Values estimated by a neural network for real and hypothetical materials (not simulated directly)

## Sc₄BiSb₃ (space group P321)
ML-r2SCAN+rVV10 results
estimated bandgap: 0.00 eV

## ZrZn6Ga5 (space group Cmmm)
ML-r²SCAN results
estimated bandgap: 0.00 eV

## ScZnIn (space group P6₃/mmc)
ML-r²SCAN results
estimated bandgap: 0.00 eV

## CaYPd₆B (space group F4̄3m)
ML-r²SCAN results
estimated bandgap: 0.00 eV

## RbLiSc2S4 (space group P63/mmc)
ML-r2SCAN+rVV10 results
estimated bandgap: 1.98 eV

## Ag23InSe8Br8 (space group C2)
ML-r2SCANh results
estimated bandgap: 1.33 eV

## MnRhAg₄ (space group I422)
ML-r²SCAN results
estimated bandgap: 0.00 eV

## Ta2Ir5Si (space group P-62m)
ML-r²SCAN results
estimated bandgap: 0.00 eV

## Al₆Tc₅In (space group Immm)
ML-r²SCAN results
estimated bandgap: 0.00 eV

## K2Nd18Te21 (space group P-3)
ML-r2SCAN+rVV10 results
remark: 4f levels left out
estimated bandgap: 0.00 eV

## TiAg₅ (space group P4/nmm)
ML-r²SCAN results
estimated bandgap: 0.00 eV

## MgCo2Ge (space group Fm-3m)
ML-r²SCAN results
estimated bandgap: 0.00 eV

## Ba₆Dy₃Fe₄Ge₁₈B₂ (space group P3̄)
ML-r²SCAN results
remark: 4f levels left out
estimated bandgap: 0.00 eV

## ordered Mg₀.₅Zn₀.₅Ga (space group I4/mmm)
ML-r²SCAN results
estimated bandgap: 0.00 eV

## V(CO₃)₂ (space group I4̄2d)
ML-r2SCAN+U results
estimated bandgap: 1.23 eV

## YZrMo₄ (space group F4̄3m)
ML-LDA results
estimated bandgap: 0.00 eV